Rough figures, taken from calculations and perturbed at random.

Based on approximate r²SCAN, the E_rel (lowest found at r = 4.81 Å, q = 0, zero at the nearest pair) for F on O's site next to La on Zr's site in monoclinic ZrO2 (P21/c) is estimated at about 0.3 eV.
Going by approximate r²SCAN, the E_rel (lowest found at r = 3.57 Å, q = 0, zero at the nearest pair) for the vacancy–Ca complex (V_O–Ca_Hf) in monoclinic hafnium dioxide should be 0.64 eV.
Our approximate r²SCAN estimate of the E_rel (lowest found at r = 3.61 Å, q = +2, zero at the nearest pair) for the S–Ge complex (S_C–Ge_Si) in 4H-silicon carbide is about -0.14 eV.
With exchange and correlation described by approximate r²SCAN, the E_rel (lowest found at r = 4.51 Å, q = -1, zero at the nearest pair) for an yttrium–oxygen divacancy (V_Y–V_O) in cubic yttrium(III) oxide (Ia-3, No. 206) is about 1.8 eV.
Applied to the W–C complex (W_Hf–C_O) in monoclinic hafnium dioxide (remark: C_O–W_Hf can rearrange into a lower defect), approximate r²SCAN gives the E_rel (lowest found at r = 4.28 Å, q = 0, zero at the nearest pair) as 3.52 eV.
Estimated E_rel (lowest found at r = 3.85 Å, q = +2, zero at the nearest pair) for the Zr–Hf complex (Zr_Al–Hf_Al) in alpha-aluminium oxide (R-3c, No. 167) (approximate r²SCAN): 0.26 eV.
Turning to the Ge–C complex (Ge_Ga–C_O) in monoclinic gallia, the approximate r²SCAN E_rel (lowest found at r = 4.34 Å, q = -1, zero at the nearest pair) amounts to 0.9 eV.
The approximate r²SCAN data give the E_rel (lowest found at r = 4.47 Å, q = 0, zero at the nearest pair) for the Ge–Ca complex (Ge_Ga–Ca_Ga) in monoclinic gallia as about 0.01 eV.
As for the Na–F complex (Na_Sn–F_O) in tetragonal stannous oxide, the E_rel (lowest found at r = 4.41 Å, q = 0, zero at the nearest pair) with approximate r²SCAN comes out at about 0.1 eV.
Turning to the P–F complex (P_Si–F_O) in zircon-type hafnium orthosilicate, the approximate r²SCAN E_rel (lowest found at r = 3.3 Å, q = +2, zero at the nearest pair) amounts to -1.11 eV.
Approximate r²SCAN | the Li–C complex (Li_Al–C_N) in w-aluminum nitride (remark: C_N–Li_Al can rearrange into a lower defect) | E_rel (lowest found at r = 3.08 Å, q = -3, zero at the nearest pair) | -0.63 eV
For a system consisting of Al on Ga's site next to P on N's site in wurtzite GaN (P63mc), the approximate r²SCAN E_rel (lowest found at r = 3.73 Å, q = 0, zero at the nearest pair) is about -0.09 eV.
For the N–Ca complex (N_O–Ca_La) in rhombohedral perovskite lanthanum aluminum oxide, the E_rel (lowest found at r = 4.74 Å, q = -2, zero at the nearest pair) at the approximate r²SCAN level of theory is about 0.09 eV.
With the approximate r²SCAN functional, the E_rel (lowest found at r = 4.54 Å, q = -3, zero at the nearest pair) for the Sr–La complex (Sr_Hf–La_Hf) in m-hafnium dioxide works out to about 0.1 eV.
What does approximate r²SCAN give for the E_rel (lowest found at r = 4.05 Å, q = -3, zero at the nearest pair) of the C–Al complex (C_O–Al_Zr) in monoclinic zirconium oxide (P2_1/c, No. 14)? 0.20 eV.
When C on O's site next to Sr on Hf's site in HfZrO4 (Pc, an ordered alloy) is treated with approximate r²SCAN, the E_rel (lowest found at r = 4.2 Å, q = -4, zero at the nearest pair) is -0.79 eV.
